Estimates for ideal, clean interfaces

Calculations on a FePt (001)/V3Sb (110) stack with ML-predicted r2SCAN+rVV10 yield an ideal work of separation (W_sep) of 6.24 J m-2.
Calculations on a SrSn (010)/NiSi (011) stack with ML-predicted r2SCAN+rVV10 yield an ideal work of separation (W_sep) of 1.74 J m-2.
With ML-predicted r2SCAN+rVV10, we obtain for a Fe (110)/Li2S (111) stack (remark: this method failed a lab check: work of separation) an ideal work of separation (W_sep) of 0.67 J m-2.
Calculations on a LaAsTe (100)/hexagonal CdSe (10-10) stack with ML-predicted r2SCAN+rVV10 yield an ideal work of separation (W_sep) of 0.79 J m-2.
Calculations on a TiW (111) [bcc (111)]/Dy (10-10) stack with ML-predicted r2SCAN+rVV10 yield an ideal work of separation (W_sep) of 3.55 J m-2.
With ML-predicted r2SCAN+rVV10, we obtain for a Zn (0001)/BaTe2 (101) stack (remark: this method failed a lab check: work of separation) an ideal work of separation (W_sep) of 0.99 J m-2.
Calculations on C2/m Zn2V2O7(021) on R3m RbIO3(11-20) with ML-predicted r2SCAN+rVV10 yield an ideal work of separation (W_sep) of 0.6 J m-2.
With ML-predicted r2SCAN+rVV10, we obtain for a Tc (0001)/Ag2F (01-11) stack an ideal work of separation (W_sep) of 2.53 J m-2.
With ML-predicted r2SCAN+rVV10, we obtain for a CaNb2O6 (100)/Au2O3 (010) stack an ideal work of separation (W_sep) of 1.33 J m-2.
With ML-predicted r2SCAN+rVV10, we obtain for a LaMg (100)/TaAs (001) stack an ideal work of separation (W_sep) of 2.9 J m-2.
With ML-predicted r2SCAN+rVV10, we obtain for a Pt (111)/Ba2NF (01-12) stack (remark: this method failed a lab check: work of separation) an ideal work of separation (W_sep) of 1.13 J m-2.
Calculations on a rhombohedral BaTiO3 (11-20)/InGaO3 (11-20) stack with ML-predicted r2SCAN+rVV10 yield an ideal work of separation (W_sep) of 1.48 J m-2.
Calculations on a NbSb2 (10-1)/Mo3Si (100) stack with ML-predicted r2SCAN+rVV10 yield an ideal work of separation (W_sep) of 2.6 J m-2.
With ML-predicted r2SCAN+rVV10, we obtain for a CoSi2 (111)/Pt (110) stack an ideal work of separation (W_sep) of 4.26 J m-2.
Calculations on a ZnAl2S4 (111)/CaH2 (001) stack with ML-predicted r2SCAN+rVV10 yield an ideal work of separation (W_sep) of 1.42 J m-2.
With ML-predicted r2SCAN+rVV10, we obtain for a TaAs2 (20-1)/Hf2Si (101) stack an ideal work of separation (W_sep) of 2.92 J m-2.
Calculations on a MoSi2 (001)/K3OI (100) stack with ML-predicted r2SCAN+rVV10 (remark: this method failed a lab check: work of separation) yield an ideal work of separation (W_sep) of 1.56 J m-2.
With ML-predicted r2SCAN+rVV10, we obtain for a RbDyO2 (10-14)/Ba4As2O (001) stack an ideal work of separation (W_sep) of 0.67 J m-2.
With ML-predicted r2SCAN+rVV10, we obtain for Pm-3m SrTl(110) on P6422 TaSi2(10-10) an ideal work of separation (W_sep) of 1.91 J m-2.
With ML-predicted r2SCAN+rVV10, we obtain for a MgBr2 (0001)/Li2O (111) stack an ideal work of separation (W_sep) of 0.21 J m-2.
With ML-predicted r2SCAN+rVV10, we obtain for a CrB4 (101)/Ir3Si (110) stack an ideal work of separation (W_sep) of 4.91 J m-2.
Calculations on P41212 MgAs4(100) on P4/nmm BiOCl(001) with ML-predicted r2SCAN+rVV10 yield an ideal work of separation (W_sep) of 0.25 J m-2.
Calculations on an YGa2 (0001)/Cu2GeTe3 (101) stack with ML-predicted r2SCAN+rVV10 yield an ideal work of separation (W_sep) of 2.4 J m-2.
Calculations on P6222 NbSi2(10-11) on Pm-3m NiAl(110) with ML-predicted r2SCAN+rVV10 yield an ideal work of separation (W_sep) of 3.17 J m-2.
Calculations on an In (110)/InAs (110) stack with ML-predicted r2SCAN+rVV10 (remark: this method failed a lab check: work of separation) yield an ideal work of separation (W_sep) of 0.77 J m-2.
Calculations on a ZrGe2 (010)/t-ZrO2 (100) stack with ML-predicted r2SCAN+rVV10 (remark: this method failed a lab check: work of separation) yield an ideal work of separation (W_sep) of 1.51 J m-2.
Calculations on a SnWO4 (010)/SrCN2 (01-12) stack with ML-predicted r2SCAN+rVV10 yield an ideal work of separation (W_sep) of 0.28 J m-2.
Calculations on a Re (10-10)/Ta3Al2C (110) stack with ML-predicted r2SCAN+rVV10 yield an ideal work of separation (W_sep) of 4.79 J m-2.
Calculations on a Nb (100)/Au (100) stack with ML-predicted r2SCAN+rVV10 yield an ideal work of separation (W_sep) of 4.02 J m-2.
With ML-predicted r2SCAN+rVV10, we obtain for Pm-3m VIr3(111) on P212121 BaSiO3(001) (remark: this method failed a lab check: work of separation) an ideal work of separation (W_sep) of 1.15 J m-2.
With ML-predicted r2SCAN+rVV10, we obtain for a SmRh (111)/Na (100) stack an ideal work of separation (W_sep) of 1.36 J m-2.
Calculations on a ZrB12 (100)/LaCuO3 (10-14) stack with ML-predicted r2SCAN+rVV10 yield an ideal work of separation (W_sep) of 3.22 J m-2.